Approximate values from a learned model for known or invented materials (not calculations).

ML-RPBE gives a Cu8AlSi2(123) slab [Immm, No. 71] an Ead of H using RPBE of -0.1 eV.

ML-RPBE gives a Ti4Sn2GeMo2C2(10-10) slab [P3m1, No. 156] an Ead of S using RPBE of -1.9 eV.

ML-RPBE predicts that an IrRu3ZnIn3(11-20) slab [R-3m, No. 166] has an Ead of H using RPBE of -0.6 eV.

ML-r²SCAN gives a Tc5Si3(10-10) slab [P6_3/mcm, No. 193] an E_ads(O) from r2SCAN of -0.9 eV.

ML-RPBE predicts that an In3Ru(001) slab [Pnma, No. 62] has an Ead of Cl using RPBE of -0.9 eV.

an ML model of the study of adsorption in HSE06 (starting from r²SCAN+rVV10's structures) predicts that the (110) surface of NiRh5Au4 [P4/mmm] has a ΔE_O* (HSE06) of 0.8 eV.

ML-RPBE gives a La3ErFe3NiP7(11-20) slab [P3m1, No. 156] a RPBE adsorption energy of CO of -1.4 eV.

ML-RPBE gives a Rb2Pt3P(0001) slab [R-3m, No. 166] an Ead of H using RPBE of -0.3 eV.

ML-RPBE predicts that a V3Ni3C(100) slab [Fd-3m, No. 227] has an Ead of C using RPBE of 1.0 eV.

an ML model of the study of adsorption in HSE06 (starting from r²SCAN's structures) predicts that a SrCa3Hf8O20(010) slab [Pca2_1, No. 29] has a ΔE_H* (HSE06) of 0.7 eV.

an ML model of the study of adsorption in HSE06+D4 (starting from r²SCAN+rVV10's structures) predicts that a Ho3Co11B4(10-10) slab [P6/mmm, No. 191] has an O adsorption energy (HSE06+D4) of -2.5 eV.

ML-r²SCAN predicts that a NaBaInTeO6(0001) slab [P-6c2, No. 188] has an adsorption energy of CO calculated with the r²SCAN functional of -0.5 eV.